Task: estimate the ML-r²SCAN shifted to the HSE06 gap result for CSO$_3$ in P2$_1$/c.
Answer: ideal solar conversion efficiency of a 0.5 micron thick PV cell without phonon-assisted absorption 0.0 %

Q: What does ML-r²SCAN shifted to the HSE06 gap give for Hf$_3$CeO$_8$ in P-1?
A: The ideal solar conversion efficiency of a 0.5 micron thick PV cell without phonon-assisted absorption is 0.2 %.

Task: estimate the ML-r²SCAN shifted to the HSE06 gap result for YP in F-43m.
Answer: ideal solar conversion efficiency of a 0.5 micron thick PV cell without phonon-assisted absorption 7.6 %

Q: What does ML-r²SCAN+U shifted to the HSE06 gap give for CoMnLa$_3$Na$_3$O$_{10}$ in Pna2$_1$?
A: The ideal solar conversion efficiency of a 0.5 micron thick PV cell without phonon-assisted absorption is 6.7 %.

Task: estimate the ML-r²SCAN+rVV10 shifted to the HSE06 gap result for HoBaS$_2$F in P4/nmm.
Answer: ideal solar conversion efficiency of a 0.5 micron thick PV cell without phonon-assisted absorption 7.5 %

Task: estimate the ML-r²SCAN+rVV10 shifted to the HSE06 gap result for Mo$_3$Te$_2$Se$_4$ in P3m1.
Answer: ideal solar conversion efficiency of a 0.5 micron thick PV cell without phonon-assisted absorption 14.9 %

Q: What does ML-r²SCAN shifted to the HSE06 gap give for LiNbSiAu$_2$O$_6$ in R-3m?
A: The ideal solar conversion efficiency of a 0.5 micron thick PV cell without phonon-assisted absorption is 14.7 %.

Task: estimate the ML-r²SCAN+U shifted to the HSE06 gap result for CdRh2O4 in Fd-3m.
Answer: ideal solar conversion efficiency of a 0.5 micron thick PV cell without phonon-assisted absorption 5.3 %

Task: estimate the ML-r²SCAN+rVV10 shifted to the HSE06 gap result for CdCuNa$_2$Br$_6$ in I4/mmm.
Answer: ideal solar conversion efficiency of a 0.5 micron thick PV cell without phonon-assisted absorption 20.9 %

Q: What does ML-r²SCAN+rVV10 shifted to the HSE06 gap give for ScBr$_2$F$_4$ in C2/m?
A: The ideal solar conversion efficiency of a 0.5 micron thick PV cell without phonon-assisted absorption is 12.0 %.

Q: What does ML-r²SCAN+rVV10 shifted to the HSE06 gap give for Eu$_2$RbAt$_5$ in P2$_1$/c?
A: The ideal solar conversion efficiency of a 0.5 micron thick PV cell without phonon-assisted absorption is 2.4 %.

Q: What does ML-r²SCAN+U+rVV10 shifted to the HSE06 gap give for VMg$_3$Cl$_8$ in R-3m?
A: The ideal solar conversion efficiency of a 0.5 micron thick PV cell without phonon-assisted absorption is 0.1 %.

Q: What does ML-r²SCAN+rVV10 shifted to the HSE06 gap give for Cs$_2$SiSe$_2$Te in C2/m?
A: The ideal solar conversion efficiency of a 0.5 micron thick PV cell without phonon-assisted absorption is 3.1 %.

Task: estimate the ML-r²SCAN shifted to the HSE06 gap result for Al$_2$BaSi$_2$O$_8$ in C2/c.
Answer: ideal solar conversion efficiency of a 0.5 micron thick PV cell without phonon-assisted absorption 0.0 %

Q: What does ML-r²SCAN shifted to the HSE06 gap give for LuRbSiO$_4$ in Pnma?
A: The ideal solar conversion efficiency of a 0.5 micron thick PV cell without phonon-assisted absorption is 0.0 %.

Q: What does ML-r²SCAN+U shifted to the HSE06 gap give for WAlGdO$_6$ in Pna2$_1$?
A: The ideal solar conversion efficiency of a 0.5 micron thick PV cell without phonon-assisted absorption is 0.0 %.

Task: estimate the ML-r²SCAN+rVV10 shifted to the HSE06 gap result for Cd$_7$MgY$_5$SbTe$_{16}$ in P-42m.
Answer: ideal solar conversion efficiency of a 0.5 micron thick PV cell without phonon-assisted absorption 17.9 %

Task: estimate the ML-r²SCAN+rVV10 shifted to the HSE06 gap result for Cs10Sn5Sb2As3F5 in P-1.
Answer: ideal solar conversion efficiency of a 0.5 micron thick PV cell without phonon-assisted absorption 25.0 %

Task: estimate the ML-r²SCAN+U shifted to the HSE06 gap result for RaGe4Mo2O12 in C2.
Answer: ideal solar conversion efficiency of a 0.5 micron thick PV cell without phonon-assisted absorption 2.7 %

Task: estimate the ML-r²SCAN shifted to the HSE06 gap result for Zn$_2$CuAs$_2$O$_8$ in C2/m.
Answer: ideal solar conversion efficiency of a 0.5 micron thick PV cell without phonon-assisted absorption 0.1 %

Q: What does ML-r²SCAN shifted to the HSE06 gap give for TiAl$_2$MgO$_6$ in P2$_1$/c?
A: The ideal solar conversion efficiency of a 0.5 micron thick PV cell without phonon-assisted absorption is 0.0 %.

Q: What does ML-r²SCAN+rVV10 shifted to the HSE06 gap give for C8H5IN4 in P1?
A: The ideal solar conversion efficiency of a 0.5 micron thick PV cell without phonon-assisted absorption is 1.1 %.

Q: What does ML-r²SCAN shifted to the HSE06 gap give for Ac$_2$O$_2$CN$_2$ in R3?
A: The ideal solar conversion efficiency of a 0.5 micron thick PV cell without phonon-assisted absorption is 0.0 %.

Task: estimate the ML-r²SCAN shifted to the HSE06 gap result for Sr$_4$N$_2$HCl in R-3m.
Answer: ideal solar conversion efficiency of a 0.5 micron thick PV cell without phonon-assisted absorption 4.6 %

Q: What does ML-r²SCAN+rVV10 shifted to the HSE06 gap give for Sb$_{28}$H$_{24}$As$_2$O$_4$S$_4$ in P-1?
A: The ideal solar conversion efficiency of a 0.5 micron thick PV cell without phonon-assisted absorption is 20.8 %.

Q: What does ML-r²SCAN shifted to the HSE06 gap give for Ag3AlGeO5 in Pna21?
A: The ideal solar conversion efficiency of a 0.5 micron thick PV cell without phonon-assisted absorption is 17.1 %.

Q: What does ML-r²SCAN shifted to the HSE06 gap give for GaZnNaF$_6$ in P-31c?
A: The ideal solar conversion efficiency of a 0.5 micron thick PV cell without phonon-assisted absorption is 0.0 %.

Q: What does ML-r²SCAN shifted to the HSE06 gap give for Cs4Ga2OGe in Amm2?
A: The ideal solar conversion efficiency of a 0.5 micron thick PV cell without phonon-assisted absorption is 23.2 %.

Q: What does ML-r²SCAN+rVV10 shifted to the HSE06 gap give for CoC$_2$Se$_2$O$_6$F$_6$ in P-1?
A: The ideal solar conversion efficiency of a 0.5 micron thick PV cell without phonon-assisted absorption is 0.0 %.

Task: estimate the ML-r²SCAN shifted to the HSE06 gap result for Sc$_2$BaF$_8$ in P4/mmm.
Answer: ideal solar conversion efficiency of a 0.5 micron thick PV cell without phonon-assisted absorption 0.0 %

Task: estimate the ML-r²SCAN+rVV10 shifted to the HSE06 gap result for BaSbTe3 in C2/m.
Answer: ideal solar conversion efficiency of a 0.5 micron thick PV cell without phonon-assisted absorption 15.9 %

Q: What does ML-r²SCAN+rVV10 shifted to the HSE06 gap give for Bi$_4$TlZr$_2$H$_2$N$_3$O$_7$ in P3?
A: The ideal solar conversion efficiency of a 0.5 micron thick PV cell without phonon-assisted absorption is 6.4 %.